Learned estimates of DFT results for possibly hypothetical materials

With ML-r2SCAN with HSE06 band edges, we obtain for a VB/AlSb (001) Schottky junction (remark: this method failed a lab check) a φ_Bn of 1.0 eV.
Calculations on HfNi2Ga on ZnSe(001) with ML-r2SCAN with HSE06 band edges (remark: this method failed a lab check) yield a φ_Bn of 1.0 eV.
With ML-r2SCAN with HSE06 band edges, we obtain for a MnB/AlN (0001) Schottky junction (remark: this method failed a lab check) a φ_Bn of 2.6 eV.
With ML-r2SCAN with HSE06 band edges, we obtain for TiB2 on AlGaN2(000-1) (remark: this method failed a lab check) a φ_Bn of 0.9 eV.
Calculations on a ZrTe3/AlSb (001) Schottky junction with ML-r2SCAN with HSE06 band edges (remark: this method failed a lab check) yield a φ_Bn of 1.0 eV.
Calculations on an YAg/O-terminated diamond (100) Schottky junction with ML-r2SCAN with HSE06 band edges (remark: this method failed a lab check) yield a φ_Bn of 4.1 eV.
Calculations on a ScB12/ZnO (000-1) Schottky junction with ML-r2SCAN with HSE06 band edges (remark: this method failed a lab check) yield a φ_Bn of -0.1 eV.
With ML-r2SCAN with HSE06 band edges, we obtain for a MnSb/In2AsP (001) Schottky junction (remark: this method failed a lab check) a φ_Bn of -0.1 eV.
Calculations on a V3Sn/GaN (10-10) Schottky junction with ML-r2SCAN with HSE06 band edges (remark: this method failed a lab check) yield a φ_Bn of 0.7 eV.
With ML-r2SCAN with HSE06 band edges, we obtain for a Nb2AlC/AlGaN2 (0001) Schottky junction (remark: this method failed a lab check) a φ_Bn of 1.6 eV.
With ML-r2SCAN with HSE06 band edges, we obtain for a WB2/N-terminated diamond (110) Schottky junction (remark: this method failed a lab check) a φ_Bn of 2.4 eV.
With ML-r2SCAN with HSE06 band edges, we obtain for NbRh on AlGaN2(10-10) (remark: this method failed a lab check) a φ_Bn of 1.7 eV.
With ML-r2SCAN with HSE06 band edges, we obtain for a TiP/Si (111) Schottky junction, with In segregation (remark: this method failed a lab check) a φ_Bn of 0.4 eV.
Calculations on MoSi2 on Ge(110) with ML-r2SCAN with HSE06 band edges (remark: this method failed a lab check) yield a φ_Bn of 0.6 eV.
Calculations on a Ni/CdTe (001) Schottky junction with ML-r2SCAN with HSE06 band edges (remark: this method failed a lab check) yield a φ_Bn of 0.5 eV.
With ML-r2SCAN with HSE06 band edges, we obtain for CuAl2 on AlGaN2(0001) (remark: this method failed a lab check) a φ_Bn of 1.0 eV.
Calculations on FeZn13 on GaN(10-10) with ML-r2SCAN with HSE06 band edges (remark: this method failed a lab check) yield a φ_Bn of 1.2 eV.
With ML-r2SCAN with HSE06 band edges, we obtain for an YGa2/Si (111) Schottky junction, with N segregation (remark: this method failed a lab check) a φ_Bn of 0.3 eV.
Calculations on a ZrIr3/Si (111) Schottky junction with ML-r2SCAN with HSE06 band edges (remark: this method failed a lab check) yield a φ_Bn of 0.5 eV.
Calculations on a HfSn/AlGaAs2 (001) Schottky junction with ML-r2SCAN with HSE06 band edges (remark: this method failed a lab check) yield a φ_Bn of 0.8 eV.
Calculations on a Nb3Ir/Si (111) Schottky junction with ML-r2SCAN with HSE06 band edges (remark: this method failed a lab check) yield a φ_Bn of 0.4 eV.
Calculations on a Pt3Zn/Si (111) Schottky junction, with Ir segregation with ML-r2SCAN with HSE06 band edges (remark: this method failed a lab check) yield a φ_Bn of 0.8 eV.
With ML-r2SCAN with HSE06 band edges, we obtain for ScIn3 on CdS(000-1) (remark: this method failed a lab check) a φ_Bn of 0.1 eV.
Calculations on a Ti3Au/AlN (10-10) Schottky junction with ML-r2SCAN with HSE06 band edges (remark: this method failed a lab check) yield a φ_Bn of 2.4 eV.